| crystal | space group | theory | root-mean-square Fermi velocity [×10⁵ m/s] |
|---|---|---|---|
| Ca3LaPd12 | P4/mmm | ML-r2SCAN meta-GGA | 3.90 |
| Al3La2Pd | Fmmm | ML-r2SCAN meta-GGA | 3.29 |
| Ge15La18Sc12Se10Te5 | Cmmm | ML-r2SCAN+rVV10 | 3.54 |
| In2Mg7Mn2 | Immm | ML-r2SCAN meta-GGA | 5.71 |
| LaNi12Co6 | Cmc21 | ML-r2SCAN meta-GGA | 2.28 |
| NdAg2In4 | Pnma | ML-r2SCAN meta-GGA | 6.16 |
| Al2Au2Ba | C2/m | ML-r2SCAN meta-GGA | 5.82 |
| MnScTi2 | P4/mmm | ML-r2SCAN meta-GGA | 2.73 |
| TiRhPtSn | I-4m2 | ML-r2SCAN meta-GGA | 3.53 |
| Co2SbY6 | Immm | ML-r2SCAN meta-GGA | 1.90 |
| AuIn6Rh2Ti | R-3m | ML-r2SCAN meta-GGA | 4.91 |
| NiPd2V3 | P63/mmc | ML-r2SCAN meta-GGA | 2.17 |